Predictions of a model fitted to DFT for known or invented materials.

| Formula | Space group | Theory | Result |
|---|---|---|---|
| NaCaScBr₆ | #11 | ML-r2SCAN+rVV10 | elastic stiffness constant C12 12 GPa |
| CsAg₂GaO₃ | #62 | ML-r2SCAN | Debye temperature from the first moment of the phonon density of states 467 K |
| CsAg₂GeI₃Cl₂ | #4 | ML-r2SCAN+rVV10 | universal anisotropy 1.0 |
| Zr6AgBe | Pm-3 | ML-r2SCAN | imaginary part of the interband dielectric function at 0.75 eV 67 |